orthorhombic Mg$_{9}$Ta$_{4}$O$_{17}$ (space group Pbam) by ML-DFT-HSE06 => estimated band gap 1.42 eV
tetragonal Al$_{4}$BiSb$_{3}$ (space group I-42m) by ML-HSE06 with spin-orbit coupling => estimated band gap 1.21 eV
monoclinic Sr$_{3}$ScAl$_{2}$O$_{8}$ (space group C2/c) by ML-DFT-HSE06 => estimated band gap 2.38 eV
monoclinic HfCO$_{4}$ (space group P2$_{1}$) by ML-DFT-HSE06 => estimated band gap 6.07 eV